compound	space group	case	theory	remark	result
TlKAs2O6	P-1	temperature: 300	ML-r²SCAN	-	r2SCAN-BTE orientationally averaged lattice thermal conductivity at 300 K in the isotopically pure limit 0.58 W/m-K
film of PdSb2 (110) on ScNiBi (110)	-	-	ML-r2SCAN+rVV10	this method failed a lab check	ideal work of separation 1.92 J/m²
PbHf0.5Sn0.5O3/CaSnO3 heterostructure, pseudomorphic on LaScO3(001)	-	-	an ML model of a dielectric-dependent hybrid with spin–orbit coupling	this method failed a lab check	valence band offset Ev(PbHf0.5Sn0.5O3) − Ev(CaSnO3) 1.27 eV
MgCa2Li4Ge2N6	C2/m	-	ML-HSE	-	predicted VBM–CBM gap 4.07 eV
Fe3Sr2BaP6O21	P2_1/c	-	ML-r2SCAN+U	-	enthalpy of formation -2.70 eV atom⁻¹
IrK3O4	Cmmm	-	ML-r²SCAN	-	valence-band hole effective mass 12.3 m_e
(11-22) TiPmSbO6 surface	P312	-	ML-r²SCAN	-	surface energy σ 1.13 J/m²
Mg dissolved in W at 700 K	-	-	ML-r²SCAN	-	GB segregation free energy -0.75 eV
Pt4Ti9O2	P-3c1	-	ML-r²SCAN	-	enthalpy of formation -1.37 eV atom⁻¹
WV3Se8	Cm	-	ML-r2SCAN+rVV10	without LO-TO splitting	top zone-centre optical mode 361 cm^-1
Ga2N	R-3m	neutral gallium vacancy, Ga-rich	ML-r²SCAN	-	formation energy E_f 0.79 eV
ordered K0.6Na0.4VO3	Pbcn	-	ML-r²SCAN	-	elastic shear modulus 17.0 GPa
Ru (0001) deposited on YB-terminated YB2 (11−21)	-	-	ML-r2SCAN+rVV10	this method failed a lab check	ideal work of separation 3.96 J/m²
BiYNa2O6	P2_1/c	-	ML-HSE	-	predicted VBM–CBM gap 2.82 eV
C20H18OS	P21	C and S on each other's sites, charge: 0	ML-r²SCAN	-	energy cost of swapping two nearby atoms 1.13 eV
a-Se-Sb-Ge-S (24 at.% Sb, 7 at.% Ge and 4 at.% S, balance Se)	-	-	ML-r2SCAN+D3	a learned potential made the glass	E_form -0.13 eV atom⁻¹
(101) PaAgSiO5 surface	C2/c	from the bulk band edges	ML-r²SCAN	-	E_vac − E_VBM 6.52 eV
YSi2N3	Pnna	-	ML-r²SCAN	-	valence-band hole effective mass 1.00 m_e
zinc peroxide	P-3m1	-	ML-GW (G0W0 from r2SCAN)	-	predicted VBM–CBM gap 4.30 eV
a-Ge-Te-Si-Se (29 at.% Te, 22 at.% Si and 17 at.% Se, balance Ge)	-	-	ML-r2SCAN with HSE06's shift	a learned potential made the glass; this method failed a lab check	predicted optical band gap Eg from the Tauc plot 0.80 eV
PbTi gate on a-SiO2	-	-	ML-r²SCAN	a learned potential made the glass	unrelaxed work of separation 0.14 J/m²
LaSi deposited on AlN (10-10)	-	-	ML-r²SCAN	-	interfacial energy 1.62 J/m²
AlRhFeTi	F-43m	-	ML-r2SCAN+rVV10	without LO-TO splitting	top zone-centre optical mode 340 cm^-1
Sc2Sb on GaAs(001)	-	-	ML-r²SCAN	-	interfacial energy -0.65 J/m²
monolayer α-In2Se3 (octahedral In down) on Ni(111)	-	-	ML-r2SCAN+rVV10	-	unrelaxed work of separation W_sep 1.91 J/m²
I2RhCl6	Fmm2	-	ML-HSE	-	predicted VBM–CBM gap 0.68 eV
PdTe (10-10) contact to TiO2 (100) [P4_2/mnm]	-	-	ML-r2SCAN+rVV10 with HSE06 band edges	this method failed a lab check	n-type barrier height 0.61 eV
a-SiO2/(B,Y)Ox/a-HfO2 (B:Y = 75:25 in the interlayer)	-	-	ML-r²SCAN	a learned potential made the glass; this method failed a lab check; the HfO2 is largely crystalline	shift in threshold voltage -0.229 V
ZrCr2 deposited on 3C-SiC (110)	-	-	ML-r²SCAN	-	interfacial energy 1.53 J/m²
TaO2F	Imma	-	ML-r²SCAN	-	valence-band hole effective mass 1.68 m_e
In (101) contact to ZrSe2 (0001)	-	-	ML-r2SCAN+rVV10 with HSE06 band edges	this method failed a lab check	n-type barrier height 0.18 eV
bilayer SiSb2Te4	-	-	ML-r2SCAN+rVV10	this method failed a lab check	W_sep 0.329 J/m²